# Learned estimates of DFT results for real and hypothetical materials (not calculations)

KGd$_3$MgHfO$_8$ in P-42$_1$m, (001) surface plane; ML-r²SCAN; ionization potential 3.54 eV
CrSmGeO5 in Pbam, (110) facet; ML-r²SCAN (remark: 4f levels left out); ionization potential 4.87 eV
Ba$_3$Zn$_5$Te$_4$S$_4$ in I-4, (120) surface plane; ML-r²SCAN; ionization potential 5.02 eV
aluminum phosphate in I4$_1$/amd, (211) surface plane; ML-r²SCAN; ionization potential 7.90 eV
Sr$_2$HgP$_2$ in Cmc2$_1$, (021) surface plane; ML-r²SCAN; ionization potential 3.16 eV
HfZrSiO6 in P-6, (10-10) surface; ML-r2SCAN+U; ionization potential 7.59 eV
SrCaS$_2$ in R-3m, (10-14) surface plane; ML-r2SCAN+rVV10; ionization potential 4.85 eV
BaAg$_2$GeS$_4$ in I222, (010) surface plane; ML-r²SCAN; ionization potential 5.44 eV
gold(III) sulfide in Cmc2$_1$, (010) surface plane; ML-r2SCAN+rVV10; ionization potential 5.69 eV
P$_2$TeS$_8$ in C2/m, (001) surface plane; ML-r²SCAN; ionization potential 6.05 eV
La$_3$SiC$_2$NO$_2$ in Cmce, (113) surface plane; ML-r²SCAN; ionization potential 3.08 eV
Sb$_3$N$_5$ in P2$_1$/c, (100) surface plane; ML-r²SCAN; ionization potential 5.23 eV
C$_8$H$_9$N$_3$O in P-1, (-113) surface plane; ML-r²SCAN; ionization potential 5.59 eV
Na3V(O2)4 in I-42m, (101) surface; ML-r²SCAN; ionization potential 4.69 eV
K$_2$Sn$_2$Ge$_2$O$_7$ in P-3, (0001) surface plane; ML-r2SCAN+rVV10; ionization potential 4.28 eV
K$_2$LaCeO$_4$ in P2/m, (100) surface plane; ML-r²SCAN; ionization potential 1.34 eV